amorphous Si57Fe34Nb9 oxide by ML-r2SCAN+rVV10 (remark: a learned potential made the glass) => mass density 3.07 g cm⁻³
a-Si$_{23.3}$Al$_{7.7}$Sr$_{5.5}$O$_{63.6}$ by ML-r2SCAN+rVV10 (remark: a learned potential made the glass) => mass density 2.73 g cm⁻³
amorphous Al56B20P14Zn10 oxide by ML-r2SCAN+rVV10 (remark: a learned potential made the glass) => mass density 2.95 g cm⁻³
a-Sn$_{14.9}$Si$_{12.4}$In$_{7.3}$O$_{65.5}$ by ML-r2SCAN+rVV10 (remark: a learned potential made the glass) => mass density 5.06 g cm⁻³
amorphous Ti68Hf21Ta11 oxide by ML-r2SCAN+rVV10 (remark: a learned potential made the glass) => mass density 5.71 g cm⁻³
a-Si–P–O–N (23.3 at.% Si, 9.1 at.% P, 64.2 at.% O and 3.4 at.% N) by ML-r2SCAN+rVV10 (remark: a learned potential made the glass) => mass density 2.36 g cm⁻³
FeScCoP metallic glass (atomic ratio Fe:Sc:Co:P = 68:16:8:8) by ML-r2SCAN (remark: a learned potential made the glass) => mass density 6.43 g cm⁻³
amorphous Sc67Zr19Hf14 oxide by ML-r2SCAN+rVV10 (remark: a learned potential made the glass) => mass density 5.13 g cm⁻³